| Formula | Symmetry | Case | Method | Result |
|---|---|---|---|---|
| Cs4K2Rb3In3Cl18 | No. 146 | temperature: 300 | ML-r2SCAN+rVV10 | r2SCAN-BTE orientationally averaged lattice thermal conductivity at room temperature in the isotopically pure limit 0.306 W/m·K |
| lithium scandium titanium sulfide Li3Sc2TiS6 | No. 12 | absolute temperature 300 K | ML-r²SCAN | k_L (no isotope scattering) 3.4 W/m·K |
| barium strontium manganese sulfide BaSrMnS3 | No. 62 | - | ML-r2SCAN+rVV10 | r2SCAN-BTE orientationally averaged lattice thermal conductivity at room temperature in the isotopically pure limit 2.22 W/m·K |
| Eu4Mg2SnGe4Mo5O22 | No. 2 | absolute temperature 300 K | ML-r2SCAN+U | k_L (no isotope scattering) 2.49 W/m·K |
| Ag2MgSnTe4 | I-4 | - | ML-r2SCAN+rVV10 | r2SCAN-BTE orientationally averaged lattice thermal conductivity at room temperature in the isotopically pure limit 1.05 W/m·K |
| ordered CdSn0.5Si0.5N2 | No. 31 | - | ML-r²SCAN | r2SCAN-BTE orientationally averaged lattice thermal conductivity at room temperature in the isotopically pure limit 21.5 W/m·K |
| Hf3O3N2 | Cmc21 | at 300 K | ML-r²SCAN | k_L (no isotope scattering) 12.8 W/m·K |
| BaSi2Te5 | No. 227 | absolute temperature 300 K | ML-r2SCAN+rVV10 | k_L (no isotope scattering) 0.36 W/m·K |
| Ba2Si5N8 | No. 199 | - | ML-r²SCAN | r2SCAN-BTE orientationally averaged lattice thermal conductivity at room temperature in the isotopically pure limit 11.1 W/m·K |
| La2Mg2MoPd3O13 | P-1 | at 300 K | ML-r²SCAN | k_L (no isotope scattering) 4.9 W/m·K |
| zinc lutetium gallium oxide Zn3LuGaO6 | No. 160 | - | ML-r²SCAN | r2SCAN-BTE orientationally averaged lattice thermal conductivity at room temperature in the isotopically pure limit 19.3 W/m·K |
| tetragonal Nd2MoO6 | No. 142 | absolute temperature 300 K | ML-r2SCAN+rVV10 | k_L (no isotope scattering) 3.3 W/m·K |
| Ra3Mn(ON)3 | No. 14 | - | ML-r²SCAN | r2SCAN-BTE orientationally averaged lattice thermal conductivity at room temperature in the isotopically pure limit 1.01 W/m·K |
| Cs3Sr2NbGa4O12 | No. 12 | temperature: 300 | ML-r²SCAN | r2SCAN-BTE orientationally averaged lattice thermal conductivity at room temperature in the isotopically pure limit 1.65 W/m·K |
| Mg2Ga2PN5 | No. 36 | absolute temperature 300 K | ML-r²SCAN | k_L (no isotope scattering) 40 W/m·K |
| Zn5Ge3Ir6Se3S11 | No. 8 | absolute temperature 300 K | ML-r²SCAN | k_L (no isotope scattering) 13.3 W/m·K |